Estimates, from a fitted model

For each compound: ML-estimated volume per atom [Å³]; ML-estimated total thermal conductivity [W/mK]; ML-estimated enthalpy of formation [eV per atom]; ML-estimated T_m [kelvins]
MgGa₂H₆O₇ is 8.4 2.81 -1.67 911
Ti₅Si₂₄ is 15.4 35.5 -0.27 1394
Sm₂IO₂F is 19.6 3.05 -3.56 1847
Tb(NiBr)₂ is 21 9.5 -1.10 1210
Ba3ScCrO6 is 15.5 1.68 -3.12 2091
Ag₁₅As₄Cl₃O₁₆ is 15.6 0.79 -0.76 980
TaErPd [Pnma] is 19.9 14.2 -0.49 1746
K₂PdSe₂ is 27 1.68 -1.00 1018